Neural-network predictions for possibly hypothetical materials.

Calculations on a (101)-oriented Ba1 Hg1 K2 Te3 surface [Ibam, No. 72] with ML-r2SCAN+rVV10 yield a γ_surf of 0.33 J/m2.
Calculations on a (011)-oriented In1 Sc1 Te3 Zn1 surface [Cmcm, No. 63] with ML-r2SCAN+rVV10 yield an IP of 4.91 eV.
With ML-r2SCAN+rVV10, we obtain for a cubic La2Zr2O7(110)/cubic Ge(100) stack (remark: this method failed a lab check) a work of separation of 0.86 J/m2.
With ML-r2SCAN with HSE06 band edges, we obtain for a N-for-O substitution in ilmenite-type CaSnO3 (in the growth regime where the defect forms most readily) (remark: further charges may be stable) an E_form (EF at midgap) of 3.17 eV.
With ML-r2SCAN+rVV10, we obtain for As2 Ge1 Rb2 Se6 [P-3, No. 147] a heat of formation of -0.60 eV atom⁻¹.
With ML-r²SCAN, we obtain for a-SiO2/(B,Ho)Ox/a-HfO2 (B:Ho = 75:25 in the interlayer) (remark: a learned potential made the glass; this method failed a lab check; the HfO2 is largely crystalline) a gate threshold voltage shift of -0.215 V.
Calculations on Al0.9375Ga0.0625As0.3125P0.6875/In0.0625Al0.9375As0.6875P0.3125 on GaAs(001) with ML-HSE06 with spin–orbit coupling (remark: this method failed a lab check) yield a conduction band offset ΔEc (positive if lower in Al0.9375Ga0.0625As0.3125P0.6875) of 0.20 eV.
Calculations on La1 Ni1 Np1 O11 V2 [I-42m, No. 121] with ML-PBEsol+U yield an electronic dielectric constant of 5.23.
With ML-r²SCAN, we obtain for Ni1 Pb1 Zr3 [Cmcm, No. 63] a predicted bandgap energy of 0.00 eV.
Calculations on As3 Ca2 O9 [Cc, No. 9] with ML-r2SCAN+U and HSE06 yield a static k value of 10.3.
Calculations on Ba4 Sb2 Se1 [I41/amd, No. 141] with ML-r2SCAN+rVV10 yield a CBM effective mass of 0.44 m_e.
With ML-r2SCAN+rVV10, we obtain for 48.9SiO2·27.2BaO·8.7Al2O3·15.2ZrO2 glass (remark: a learned potential made the glass) a ρ of 3.75 g/cm³.
With ML-r2SCAN+rVV10, we obtain for Ba1 Na2 O7 Ta2 [I4/mmm, No. 139] a CBM effective mass of 0.48 m_e.
With ML-r²SCAN, we obtain for Ag1 Al1 Se4 Zn2 [R3m, No. 160] (remark: without LO-TO splitting) a highest phonon wavenumber at q = 0 (without LO–TO splitting) of 372 cm^-1.
With ML-r2SCAN+rVV10, we obtain for Ba3 Ni1 P2 [Pnma, No. 62] (remark: without LO-TO splitting) a highest phonon wavenumber at q = 0 (without LO–TO splitting) of 274 cm^-1.
With ML-r2SCAN+rVV10, we obtain for Ba2 Cd6 Ru1 Se24 Zn3 [R-3, No. 148] a heat of formation of -0.62 eV atom⁻¹.
With ML-r2SCAN+rVV10, we obtain for a hexagonal TaB2(10-12)/cubic KCl(100) stack (remark: this method failed a lab check) a work of separation of 0.67 J/m2.
Calculations on NiSb deposited on O-terminated diamond(001) with ML-r²SCAN yield an energy per unit interface area of -0.99 J/m2.
With ML-HSE06 with spin–orbit coupling, we obtain for the junction between In0.1875Ga0.8125P and GaAs0.6875Sb0.3125, (001) orientation, at the in-plane lattice constant of In0.8125Ga0.1875As (remark: this method failed a lab check) a valence band offset ΔEv (positive if lower in GaAs0.6875Sb0.3125) of -0.39 eV.
With ML-r²SCAN, we obtain for Ca1 F2 Mg1 O6 P2 [P-1, No. 2] a CBM effective mass of 0.54 m_e.
With ML-HSE, we obtain for In6 O13 Sr4 [Iba2, No. 45] an electronic dielectric constant of 3.84.
Calculations on a (001)-oriented Cd1 H2 O7 P2 surface [C2/c, No. 15] (from the bulk band edges) with ML-r²SCAN yield an IP of 8.31 eV.
With ML-r2SCAN and r2SCAN+rVV10, we obtain for C15H12N4OS [P-1] an electronic dielectric constant of 3.26.
With ML-r2SCAN with HSE06's shift, we obtain for 78ZrO2·9.9Nb2O5·12.1SiO2 glass (remark: a learned potential made the glass; this method failed a lab check) a predicted Tauc-plot optical bandgap of 4.53 eV.